Rough figures, taken from calculations and perturbed at random

According to approximate r2SCAN, Ru(i) carrying total charge +1 in Sc2O3 (bixbyite, unpaired electrons: 1) has a hopping barrier for long-range diffusion (in all three dimensions) of 2.36 eV. At the approximate r2SCAN level, vacancy-mediated C diffusion in ZrO2 (P21/c) (monoclinic, on O's site, paired with a vacancy of O, charge 0) shows a hopping barrier for long-range diffusion (along [0 1 0]) of 2.5 eV. According to approximate r2SCAN, gallium migration by the interstitial mechanism in ZnS (F-43m) (zinc-blende, charge +3) has a long-range migration barrier (in all three dimensions) of 1.88 eV. According to approximate r2SCAN, Na migration by the interstitial mechanism in WS2 (P63/mmc) (bulk 2H, charge +1) (remark: r2SCAN's barrier changed by -0.16 eV from the smaller supercell to the larger, so it may not be converged in the cell's size) has a migration barrier (within the (0 0 1) plane) of 1.11 eV.